According to ML-r²SCAN+rVV10, 1L MoSSe (Se side down) supported on CoSi2(110) has an ideal work of separation (unrelaxed) of 0.59 J m⁻².